Machine-learning estimates, not calculations

ML-predicted r2SCAN+rVV10 predicts that a hexagonal Nb₂AlC(0001)/α-Ta(100) junction has a W_sep of 4.31 J m-2.
ML-predicted r2SCAN+rVV10 gives a cubic FeNi₃(100)/α-Pt₂Si(101) junction a W_sep of 3.37 J m-2.
ML-predicted r2SCAN+rVV10 predicts that a paraelectric BaAl₂O₄(0001)/orthorhombic GeSe(100) junction has a W_sep of 0.7 J m-2.
ML-predicted r2SCAN+rVV10 predicts that Im-3m Mo(111) on R-3m RbLuO2(0001) (remark: this method failed a lab check: work of separation) has a W_sep of 0.44 J m-2.
ML-predicted r2SCAN+rVV10 gives I4/mcm Ba3TiS5(001) on Pca21 PtGeSe(100) a W_sep of 1.06 J m-2.
ML-predicted r2SCAN+rVV10 gives a monoclinic TaSb₂(201̄)/tetragonal SrO₂(001) junction (remark: this method failed a lab check: work of separation) a W_sep of 0.47 J m-2.
ML-predicted r2SCAN+rVV10 gives a cubic HfRu(110)/orthorhombic Ag₃Sn(001) junction a W_sep of 2.73 J m-2.
ML-predicted r2SCAN+rVV10 predicts that a tetragonal ScVO₄(101)/tetragonal MnF₂(100) junction has a W_sep of 0.76 J m-2.
ML-predicted r2SCAN+rVV10 gives an AlB2-type YSi₂(101̄1)/rhombohedral B₆P(011̄2) junction (remark: this method failed a lab check: work of separation) a W_sep of 2.23 J m-2.
ML-predicted r2SCAN+rVV10 gives a rhombohedral B₆As(0001)/rhombohedral B₆P(0001) junction a W_sep of 6.38 J m-2.
ML-predicted r2SCAN+rVV10 predicts that P63/mmc Re(0001) on Pm-3m LaZn(100) has a W_sep of 3.39 J m-2.
ML-predicted r2SCAN+rVV10 gives an orthorhombic FeAl₆(111)/cubic SrSe(100) junction (remark: this method failed a lab check: work of separation) a W_sep of 0.56 J m-2.
ML-predicted r2SCAN+rVV10 gives a cuprite Cu₂O(110)/cubic Cs₂GeF₆(111) junction a W_sep of 0.47 J m-2.
ML-predicted r2SCAN+rVV10 predicts that CuAu(101) on a SiO₂(0001) (quartz type) substrate (remark: this method failed a lab check: a work of adhesion's change between two substrates) has a W_sep of 0.38 J m-2.
ML-predicted r2SCAN+rVV10 gives P21/m TaS3(10-1) on Pnma HfSi(001) a W_sep of 0.91 J m-2.
ML-predicted r2SCAN+rVV10 gives Fm-3m Na2O(111) on I4/mmm Tb2O2Te(101) a W_sep of 1.07 J m-2.